- CaLaYF8 (P4/ncc): ML-DFT (r2SCAN) electron band mass 30 m_e